Machine-learning estimates, not calculations

formula & functional & remark & ideal work of separation (W$_{sep}$) [J/m2] \\
\hline
P4/mmm PdHg(111) on I-42d CuInTe2(110) & estimated r2SCAN+rVV10 & this method failed a lab check: work of separation & 1.4 \\